non-crystalline Sn0.54In0.32Al0.14O1.77 by ML-r2SCAN (remark: a learned potential made the glass) => static relative permittivity 14.5